Rough figures, taken from calculations and perturbed at random

Task: estimate the approximate HSE06 result for magnesium in place of one boron atom next to a vacant nitrogen site in h-BN (P63/mmc).
Answer: binding energy (positive if they attract) (Mg_B(-1) + v_N(-1) → Mg_B–v_N(-2)) 2.78 eV

Q: What does approximate HSE06 give for Si at a site normally held by Hf and the H interstitial on neighbouring sites in monoclinic HfO2?
A: The defect-pair binding energy for Si_Hf(0) + H_i(-1) → Si_Hf–H_i(-1) is 2.2 eV.

Task: estimate the approximate HSE06 result for Ga substituting for Al paired with substitutional Mg on the Al sublattice in α-Al2O3.
Answer: binding energy of the -1 complex 0.23 eV

Q: What does approximate HSE06 give for the 1NN complex of the Fe-on-Ga substitution with B substituting for Ga in wurtzite GaN?
A: The complex binding energy for total charge 0 is 0.27 eV.

Task: estimate the approximate HSE06 result for the In_Si-Zn_Si pair in diamond cubic Si (Fd-3m).
Answer: complex binding energy with E_F at mid-gap 1.21 eV

Task: estimate the approximate HSE06 result for substitutional fluorine on the oxygen sublattice next to a gallium vacancy in beta-Ga2O3 (C2/m) (remark: v_Ga can rearrange into a lower defect).
Answer: complex binding energy for total charge 0 0.86 eV

Task: estimate the approximate HSE06 result for the O vacancy and a vacant Zr site side by side in monoclinic ZrO2 (P21/c) (remark: v_Zr can rearrange into a lower defect).
Answer: reaction energy gain for v_O(+1) + v_Zr(-4) → v_O–v_Zr(-3) 2.2 eV

Task: estimate the approximate HSE06 result for C on Si's site next to interstitial N in 4H-SiC (remark: the host may rearrange around C_Si–N_i(+3); C_Si–N_i can rearrange into a lower defect; N_i can rearrange into a lower defect).
Answer: binding energy (positive if they attract) (C_Si(0) + N_i(+2) + h⁺ → C_Si–N_i(+3)) 3.21 eV

Task: estimate the approximate HSE06 result for the Zn_In-Zn_In pair in zinc-blende InP (remark: the host may rearrange around Zn_In–Zn_In(0)).
Answer: binding energy associated with Zn_In(-1) + Zn_In(-1) + 2 h⁺ → Zn_In–Zn_In(0) 0.15 eV

Task: estimate the approximate HSE06 result for Y replacing a Ge atom beside a Hf atom occupying a Ge site in quartz-type GeO2 (remark: the host may rearrange around Hf_Ge–Y_Ge(+2); Y_Ge can rearrange into a lower defect; the host may rearrange around Y_Ge(+2); a lower state of Y_Ge(+2) may be missing).
Answer: pair binding energy at total charge +2 0.11 eV

Task: estimate the approximate HSE06 result for interstitial K as a nearest neighbour of a single Zr atom replacing Si in α-quartz SiO2 (remark: the host may rearrange around Zr_Si–K_i(-1); Zr_Si–K_i(-1) may not be converged; the host may rearrange around K_i(-1)).
Answer: binding energy (positive if they attract) (Fermi level at the conduction band's bottom) -0.33 eV

Q: What does approximate HSE06 give for the Ga_Al substitutional defect with Sc occupying one Al site as its nearest neighbour in wurtzite AlN?
A: The complex binding energy with E_F at mid-gap is 0.22 eV.

Task: estimate the approximate HSE06 result for Si substituting for Y as a nearest neighbour of one O atom in an interstitial position in C-type Y2O3.
Answer: energy lowering upon pairing, Si_Y(+1) + O_i(0) → Si_Y–O_i(+1) 0.23 eV

Task: estimate the approximate HSE06 result for F at a site normally held by O next to the Al-on-Zr substitution in Hf0.5Zr0.5O2 in hafnia's polar orthorhombic form, with Hf and Zr in alternate (001) planes.
Answer: energy released by the reaction Al_Zr(0) + F_O(+1) → Al_Zr–F_O(+1) 0.25 eV

Q: What does approximate HSE06 give for the Cu_Ga-V_As complex in zinc-blende GaAs (remark: v_As can rearrange into a lower defect)?
A: The binding energy at E_F = the valence band's top is 1.35 eV.

Q: What does approximate HSE06 give for a nearest-neighbor pair of a strontium atom occupying a lanthanum site and a Sr_La substitution in rhombohedral LaAlO3 (R-3c)?
A: The binding energy of the pair in charge state 0 is 0.4 eV.

Q: What does approximate HSE06 give for a complex of Zr substituting for In and a single Zr atom replacing In at nearest-neighbour separation in bixbyite In2O3?
A: The binding energy when E_F lies at mid-gap is -0.61 eV.

Task: estimate the approximate HSE06 result for a nearest-neighbor pair of substitutional gallium on the tin sublattice and gallium substituting for tin in rutile SnO2 (P42/mnm).
Answer: fixed-charge binding energy (q = -2) -0.36 eV

Q: What does approximate HSE06 give for the first-neighbour pair formed by a vacant W site and Mo occupying one W site in 2H-WSe2 (P63/mmc)?
A: The fixed-charge binding energy for Mo_W(0) + v_W(-3) → Mo_W–v_W(-3) is 0.16 eV.

Task: estimate the approximate HSE06 result for a complex of tin substituting for indium and a V_In vacancy in CuAu-I ordered InGaAs2 (P-4m2) (an ordered alloy) (remark: Sn_In–v_In can rearrange into a lower defect; v_In can rearrange into a lower defect).
Answer: defect-pair binding energy for Sn_In(+1) + v_In(-2) → Sn_In–v_In(-1) 0.45 eV

Task: estimate the approximate HSE06 result for a complex of Sn substituting for C and Be substituting for C at nearest-neighbour separation in cubic diamond (C).
Answer: energy released by the reaction Be_C(-2) + Sn_C(0) → Be_C–Sn_C(-2) -1.26 eV

Q: What does approximate HSE06 give for B replacing a Ge atom next to Bi at a Ge site in germanium?
A: The equilibrium binding energy at the conduction band's bottom is 0.76 eV.

Task: estimate the approximate HSE06 result for a vacant O site adjacent to the O monovacancy in tetragonal SrTiO3 (remark: sensitive to the host's soft mode; the perfect host can distort, which the reference lacks; v_O–v_O(+4) may not be converged).
Answer: binding energy (positive if they attract) (between neutral defects) -0.27 eV

Q: What does approximate HSE06 give for a nearest-neighbor pair of zirconium in place of one lanthanum atom and yttrium in place of one lanthanum atom in hexagonal La2O3 (P-3m1)?
A: The binding energy of the +1 complex is -0.13 eV.

Task: estimate the approximate HSE06 result for Hf on In's site next to Li on Zn's site in crystalline InGaZnO4, with Ga and Zn ordered in rows.
Answer: binding energy (positive if they attract) (Fermi level at the valence band's top) 0.07 eV

Q: What does approximate HSE06 give for the V_Hf-V_O complex in hafnon (HfSiO4) (remark: v_Hf–v_O(-4) may not be converged; v_Hf(-4) may not be converged)?
A: The fixed-charge binding energy for v_Hf(-4) + v_O(0) → v_Hf–v_O(-4) is 1.08 eV.

Task: estimate the approximate HSE06 result for the nearest-neighbour configuration of an empty Sc lattice site and the Mg_Sc substitutional defect in cubic Sc2O3 (remark: the host may rearrange around v_Sc(+1)).
Answer: pair binding energy (Mg_Sc(-1) + v_Sc(+1) → Mg_Sc–v_Sc(0)) 0.93 eV

Task: estimate the approximate HSE06 result for C substituting for N paired with Ti replacing a Si atom in beta-Si3N4.
Answer: binding energy (positive if they attract) (C_N(-1) + Ti_Si(0) → C_N–Ti_Si(-1)) -0.03 eV